These calculated values have been blurred a little, so none is exact

{"formula": "4H-SiC", "case": "fluorine on the carbon site paired with a P_C substitution", "xc": "approximate HSE06", "binding energy for E_F pinned at the conduction band's bottom [eV]": 2.05}
{"formula": "wurtzite AlN", "case": "C on N's site next to Zn on Al's site", "xc": "approximate HSE06", "binding energy (positive if they attract) (Fermi level at mid-gap) [eV]": -0.69}
{"formula": "periclase (MgO)", "case": "nearest-neighbor pair of N in place of one O atom and B on the Mg site", "xc": "approximate HSE06", "remark": "B_Mg–N_O(+4) has rearranged away from the named sites; B_Mg–N_O(+4) may not be converged", "binding energy (positive if they attract) (B_Mg(+1) + N_O(+3) → B_Mg–N_O(+4)) [eV]": 3.24}
{"formula": "monoclinic HfO2", "sg": "P21/c", "case": "nearest-neighbor pair of N replacing an O atom and Al substituting for Hf", "xc": "approximate HSE06", "reaction energy gain for Al_Hf(-1) + N_O(+4) → Al_Hf–N_O(+3) [eV]": 3.09}
{"formula": "HfZrO4", "sg": "Pc", "case": "complex of a C_O substitution and Sc replacing a Hf atom, an ordered alloy", "xc": "approximate HSE06", "remark": "the host may rearrange around C_O–Sc_Hf(+3); the host may rearrange around C_O(+4)", "complex binding energy for total charge +3 [eV]": 1.15}